# Approximate values from a learned model for known or invented materials (not calculations)

ML-r2SCAN with HSE06 band edges gives a ZrCu₅ contact on O-terminated diamond(001) (remark: this method failed a lab check) an n-type Schottky barrier height of 3.58 eV.
ML-r²SCAN predicts that SiB₄O₈ (#9) has an E_f of -2.60 eV per atom.
ML-r²SCAN gives Au3Ta on amorphous Al2O3 with 2 O/nm² between them (remark: a learned potential made the glass; this method failed a lab check) an effective work function (EWF) of 4.96 eV.
an ML model of a dielectric-dependent hybrid + SOC predicts that the SrZr₀.₂₅Hf₀.₇₅O₃/strontium hafnate heterojunction on CaSn₀.₂₅Ti₀.₇₅O₃(001) (remark: this method failed a lab check) has an E_v(SrZr₀.₂₅Hf₀.₇₅O₃) - E_v(SrHfO₃) of 0.01 eV.
ML-r2SCAN+rVV10 predicts that Ba₃Cd₃Ga₂S₁₁ (#1) has an electron effective mass m* of 1.00 m0.
ML-r²SCAN predicts that MgCd₂Po₂S (#36) has a high-frequency dielectric constant ε_∞ (r2SCAN) of 7.34.
ML-HSE06 + SOC gives the In₀.₈₇₅Al₀.₁₂₅As/CdS₀.₅Se₀.₄₃₇₅Te₀.₀₆₂₅ heterojunction on InP(001) (remark: this method failed a lab check) an E_c(CdS₀.₅Se₀.₄₃₇₅Te₀.₀₆₂₅) - E_c(In₀.₈₇₅Al₀.₁₂₅As) of 0.00 eV.
ML-r2SCAN, quasi-harmonic to first order predicts that CaAg₃Al₃ (#11) has an average linear CTE at 300 K (r2SCAN) of 17.1 ppm/°C.
ML-HSE predicts that a zinc vacancy (V_{Zn}) in ZnBe₃Te₄ (#160) (remark: further charges may be stable) has a (0/−) level relative to the valence band maximum of 0.21 eV.
ML-r²SCAN predicts that the (311̄) facet of Zr₂Co (#12) has a r2SCAN-calculated adsorption energy E_ads for OH of -2.44 eV.
ML-r2SCAN+rVV10 predicts that amorphous La56Hf40Y4 oxide (remark: a learned potential made the glass) has an energy of formation ΔE_f of -3.76 eV per atom.
ML-r²SCAN gives Sr4La3Zn4Au (R-3) an estimated band gap of 0.00 eV.
ML-r2SCAN with HSE06's shift gives non-crystalline La₀.₄₈Al₀.₂₅Zr₀.₁₅Ba₀.₁₂O₁.₅₁ (remark: a learned potential made the glass; this method failed a lab check) an estimated Tauc gap of 5.26 eV.
ML-r²SCAN predicts that the (0001) facet of Mg₄TiW₂O₁₂ (#148) has an ionization potential (IP) of 8.10 eV.
ML-r2SCAN+D4 gives the (100) facet of YSbSe₃ (#62) an ionization potential (IP) of 5.55 eV.
ML-r2SCAN+rVV10 gives bilayer CoSeI (remark: this method failed a lab check) a separation work of 0.308 J m-2.
ML-r2SCAN+rVV10 gives the rhenium diboride (112̄0) (rhenium diboride structure)/rhodium(111) interface (remark: this method failed a lab check) a work of interfacial separation per unit area of 5.40 J m-2.
ML-HSE06 + SOC predicts that the In₀.₃₁₂₅Al₀.₁₈₇₅Ga₀.₅As₀.₃₁₂₅P₀.₆₈₇₅/In₀.₀₆₂₅Ga₀.₉₃₇₅As heterojunction on AlAs₀.₇₅P₀.₂₅(110) (remark: this method failed a lab check) has an E_v(In₀.₃₁₂₅Al₀.₁₈₇₅Ga₀.₅As₀.₃₁₂₅P₀.₆₈₇₅) - E_v(In₀.₀₆₂₅Ga₀.₉₃₇₅As) of -0.45 eV.
ML-r2SCAN+rVV10 gives argon(111) on a trigonal lanthanum oxide (0001) substrate (remark: this method failed a lab check) an interface separation energy of 0.15 J m-2.
ML-r2SCAN+rVV10 predicts that aluminum carbide (0001) on a hafnium triselenide (101) substrate (remark: this method failed a lab check) has an interface separation energy of 0.52 J m-2.
ML-HSE06 + SOC predicts that the cadmium selenide/Hg₀.₅₆₂₅Zn₀.₄₃₇₅Te heterojunction on InP(001) (remark: this method failed a lab check) has an E_c(Hg₀.₅₆₂₅Zn₀.₄₃₇₅Te) - E_c(CdSe) of 0.40 eV.
ML-r2SCAN+rVV10 gives non-crystalline Mo₀.₂₇C₀.₃₇H₀.₃₆ (1.384 g/cm3) (remark: a learned potential made the glass) an energy of formation ΔE_f of 0.26 eV per atom.
ML-r²SCAN predicts that the (041) surface of YP3 (Cmcm) has a surface energy per unit area of 0.78 J m-2.
ML-HSE06 + SOC predicts that MgS0.4375Se0.5625/In0.5Al0.25Ga0.25As0.25P0.75 on MgS(001) (remark: this method failed a lab check) has an E_v(MgS₀.₄₃₇₅Se₀.₅₆₂₅) - E_v(In₀.₅Al₀.₂₅Ga₀.₂₅As₀.₂₅P₀.₇₅) of -1.62 eV.